{"compound": "YNiGa3", "space_group": "I-4m2", "method": "ML-r²SCAN", "resistivity ρ at 300 K [μΩ-cm]": 17.7}
{"compound": "TlNa2Au2", "space_group": "P42/mnm", "method": "ML-r²SCAN", "resistivity ρ at 300 K [μΩ-cm]": 38.8}